Estimated by a model fitted to DFT

A N interstitial beside a Sc_Ga substitution in InGaZnO4 [P2/m] (an ordered alloy) was studied in surrogate HSE06, where its binding energy (positive if they attract) (between neutral defects) equals 0.28 eV.
Within ML-predicted HSE06, the Mn_Hf-Ti_Hf pair in m-HfO2 is found to have a binding energy, neutral complex from neutral partners of 0.12 eV.
Within estimated HSE06, boron replacing a calcium atom next to sulfur on the fluorine site in fluorite CaF2 is found to have a defect-pair binding energy for B_Ca(+1) + S_F(+3) → B_Ca–S_F(+4) of 1.44 eV.
In on C's site next to Mg on Si's site in 4H-SiC [P63mc] was studied in ML-predicted HSE06, where its binding energy for In_C(+1) + Mg_Si(0) → In_C–Mg_Si(+1) equals 2.76 eV.
Within ML-estimated HSE06, a complex of sulfur substituting for oxygen and tungsten in place of one lanthanum atom in hexagonal La2O3 [P-3m1] is found to have a binding energy for S_O(0) + W_La(+3) → S_O–W_La(+3) of 1.07 eV.
Within ML-estimated HSE06, a titanium atom occupying a beryllium site paired with a vacancy on the oxygen site in wurtzite BeO is found to have a binding energy of the complex formed via Ti_Be(0) + v_O(0) → Ti_Be–v_O(0) of 2.03 eV.
Within ML-estimated HSE06, interstitial Cu next to interstitial K in alpha-quartz SiO2 [P3221] is found to have a binding energy (positive if they attract) (Cu_i(-1) + K_i(+1) → Cu_i–K_i(0)) of 1.93 eV.
Within surrogate HSE06, an empty C lattice site and a single Fe interstitial side by side in C [Fd-3m] is found to have a complex binding energy for total charge 0 of 6.52 eV.